Machine-learning estimates, not calculations

crystal, theory, remark, result
Pnma PtSi(011) on Ibam Ba2ZnBi2(011), estimated r2SCAN+rVV10, this method failed a lab check: work of separation, ideal work of separation (W_sep) 1.4 J m-2
rhombohedral B13C2(01-12) grown on tetragonal Pd4Se(100), estimated r2SCAN+rVV10, -, ideal work of separation (W_sep) 4.4 J m-2
tetragonal Zr3Te(110) grown on orthorhombic Bi2SiO5(100), estimated r2SCAN+rVV10, this method failed a lab check: work of separation, ideal work of separation (W_sep) 5 J m-2
hexagonal Tc(0001) grown on tetragonal Mo5Si3(101), estimated r2SCAN+rVV10, -, ideal work of separation (W_sep) 5 J m-2
Pm-3m YbHg(110) on Fd-3m LuRh2(111), estimated r2SCAN+rVV10, -, ideal work of separation (W_sep) 3 J m-2
cubic HoTe(100) grown on pyrite-type PtAs2(100), estimated r2SCAN+rVV10, this method failed a lab check: work of separation, ideal work of separation (W_sep) 1.6 J m-2
cubic Mo3Ga(100) grown on bcc Nb(100), estimated r2SCAN+rVV10, -, ideal work of separation (W_sep) 4.7 J m-2
fcc Au(111) grown on orthorhombic Ag3Sn(001), estimated r2SCAN+rVV10, -, ideal work of separation (W_sep) 1.8 J m-2
rhombohedral KSmS2(10-14) grown on orthorhombic Sr2PdO3(001), estimated r2SCAN+rVV10, -, ideal work of separation (W_sep) 0.8 J m-2
hexagonal YCu5(0001) grown on cubic GeTe(111), estimated r2SCAN+rVV10, this method failed a lab check: work of separation, ideal work of separation (W_sep) 1.8 J m-2
B2 TiRe(100) grown on tetragonal Nb4N5(100), estimated r2SCAN+rVV10, -, ideal work of separation (W_sep) 4.1 J m-2
orthorhombic LaCrO3(001) grown on fluorite CaF2(110), estimated r2SCAN+rVV10, -, ideal work of separation (W_sep) 1.1 J m-2
Fm-3m Co2MnGa(111) on Cmcm TiSi2(001), estimated r2SCAN+rVV10, -, ideal work of separation (W_sep) 4.3 J m-2
Au(001)/NiSi(210) (MnP type) stack, estimated r2SCAN+rVV10, "this method has passed no lab check, and failed one on pairs that react", separation work 2.7 J m-2
C15 ScNi2(111) grown on tetragonal CuGaS2(101), estimated r2SCAN+rVV10, this method failed a lab check: work of separation, ideal work of separation (W_sep) 2.5 J m-2
ε-GaSe(0001) grown on cubic RbBr(110), estimated r2SCAN+rVV10, -, ideal work of separation (W_sep) 0.2 J m-2
CuPd(110)/C-terminated WC(0001) (tungsten carbide type) stack, estimated r2SCAN+rVV10, "this method has passed no lab check, and failed one on pairs that react", separation work 4.4 J m-2
Cu3Au-type PaIr3(111) grown on cubic SrTl(111), estimated r2SCAN+rVV10, -, ideal work of separation (W_sep) 3 J m-2
Ti(0001)/Zr-terminated ZrB2(0001) (aluminium diboride type) stack, estimated r2SCAN+rVV10, "this method has passed no lab check, and failed one on pairs that react", separation work 4.3 J m-2
cubic Mo3Ge(100) grown on cubic LaSn3(110), estimated r2SCAN+rVV10, -, ideal work of separation (W_sep) 2.8 J m-2
cubic TaN(100) grown on B2 ErMg(100), estimated r2SCAN+rVV10, -, ideal work of separation (W_sep) 2.5 J m-2
tetragonal CoPt(001) grown on bcc Ta(110), estimated r2SCAN+rVV10, -, ideal work of separation (W_sep) 6 J m-2
tetragonal MnO2(100) grown on hexagonal Si3N4(11-20), estimated r2SCAN+rVV10, -, ideal work of separation (W_sep) 2.4 J m-2
P63/mmc Hf(10-11) on I-42d CdGeAs2(100), estimated r2SCAN+rVV10, this method failed a lab check: work of separation, ideal work of separation (W_sep) 3 J m-2
orthorhombic FeSe2(101) grown on cubic MgAl2O4(100), estimated r2SCAN+rVV10, -, ideal work of separation (W_sep) 1.4 J m-2
orthorhombic Cd2GeAs4(001) grown on ferroelectric orthorhombic HfO2(100), estimated r2SCAN+rVV10, -, ideal work of separation (W_sep) 0.6 J m-2
hexagonal Ta2AlC(0001) grown on rhombohedral Ga2O3(01-12), estimated r2SCAN+rVV10, this method failed a lab check: work of separation, ideal work of separation (W_sep) 3.4 J m-2
Rh(001)/W5Si3(101) (W5Si3 type) stack, estimated r2SCAN+rVV10, "this method has passed no lab check, and failed one on pairs that react", separation work 5.3 J m-2
rhombohedral Cs2O(0001) grown on cubic GeTe(111), estimated r2SCAN+rVV10, -, ideal work of separation (W_sep) 0.5 J m-2
tetragonal FePt(001) grown on hexagonal Sc2O2S(0001), estimated r2SCAN+rVV10, this method failed a lab check: work of separation, ideal work of separation (W_sep) 1.7 J m-2
P4/nmm CuMnAs(001) on P63/mmc Mg(10-10), estimated r2SCAN+rVV10, -, ideal work of separation (W_sep) 2.3 J m-2
Fm-3m HoTe(100) on P63/mcm Zr5Al3C(10-10), estimated r2SCAN+rVV10, -, ideal work of separation (W_sep) 1.6 J m-2